## Hf1 O12 Ta6 [Imm2]
ML-r2SCAN results
plasma frequency: 1.14 eV

## In1 S1 Te1 [Cmcm]
ML-r2SCAN+rVV10 results
plasma frequency: 3.71 eV

## Al2 Cd1 Sr1 [Cmcm]
ML-r2SCAN results
plasma frequency: 4.04 eV

## Co5 Ge12 Rh4 Ru1 Sr2 [P3m1]
ML-r2SCAN results
plasma frequency: 2.98 eV

## Co4 Sn5 [P2/m]
ML-r2SCAN results
plasma frequency: 2.78 eV

## Ca2AgAl4Te3 [P-4m2]
ML-r2SCAN results
plasma frequency: 3.69 eV

## Co2 Pt1 Sc4 [R-3m]
ML-r2SCAN results
plasma frequency: 2.93 eV

## La3RhIr [C2/m]
ML-r2SCAN results
plasma frequency: 2.68 eV

## As1 Ba1 Mn16 N3 Zn2 [Cmcm]
ML-r2SCAN results
plasma frequency: 1.58 eV

## Au2 Pd5 [C2/m]
ML-r2SCAN results
plasma frequency: 4.80 eV

## Al1 Bi3 Pd12 [P4/mmm]
ML-r2SCAN results
plasma frequency: 3.02 eV

## ordered Al1.5In0.5Sn3RuAu [P2/c]
ML-r2SCAN results
plasma frequency: 3.22 eV

## Ga3 Ge1 [P4/mmm]
ML-r2SCAN results
plasma frequency: 9.91 eV

## Ge1 Ir2 P1 Sr1 [I4mm]
ML-r2SCAN results
plasma frequency: 3.85 eV

## Ti1 W4 Zn1 [C2/m]
ML-r2SCAN results
plasma frequency: 3.80 eV

## Ta3VFe2 [P4/mmm]
ML-r2SCAN results
plasma frequency: 3.75 eV